Estimates for ideal, clean interfaces

When P-62m SrAs(10-10) on Fm-3m CsF(100) is calculated with ML-estimated r2SCAN+rVV10, the work of separation is 0.62 J/m². We ran ML-estimated r2SCAN+rVV10 on Pd(111)/CaSnO3(001) (remark: this method failed a lab check: a work of adhesion's change between two substrates) and found that its work of separation is 1.56 J/m².